Approximate values from a learned model (not simulated directly)

Calculations on Fm-3m Cu(110) on F-43m LiAlSi(110) with ML-r2SCAN+rVV10 with HSE06 band edges (remark: this method failed a lab check) yield an n-type Schottky barrier height of 0.19 eV. With ML-DFT-r2SCAN, we obtain for a dilute Ag solute in Pt (Fm-3m) a solution energy E_sol (elemental solute reference) of 0.06 eV. Calculations on an Al substitutional on Sn (Al(Sn)) in zinc tin nitride (ZnSnN2) (Pna2_1, #33) with an ML model of the study of a defect (r2SCAN, against HSE06's band edges) (remark: further charges may be stable) yield a formation energy of the defect with the Fermi level at mid-gap, under growth conditions that favour it of 1.30 eV. With ML-r2SCAN+rVV10 with HSE06 band edges, we obtain for a copper disulfide (110) [Pa-3] contact on cesium lead bromide (100) [Pm-3m] (remark: this method failed a lab check) an n-type Schottky barrier height of 1.13 eV. Calculations on YAl23GeSi5O48 (P1) with ML-DFT-r2SCAN yield a bulk modulus K of 204 GPa. With ML-r2SCAN with hybrid band edges, we obtain for amorphous Dy0.6Hf0.4O1.7 on AlGaAs2 (remark: a learned potential made the glass; this method failed a lab check; 4f levels left out) a conduction-band offset ΔEc (Dy0.6Hf0.4O1.7 relative to AlGaAs2) of 1.28 eV. Calculations on the (010) surface of ZnCd2Se3 (Cc) (from the bulk band edges) with ML-DFT-HSE06 yield a VBM depth below vacuum of 6.27 eV. Calculations on the Al0.125Ga0.875As–In0.0625Al0.9375As heterointerface (substrate: In0.375Ga0.625P(001)) with ML-HSE06 + SOC (remark: this method failed a lab check) yield a conduction band offset of In0.0625Al0.9375As with respect to Al0.125Ga0.875As of -0.08 eV.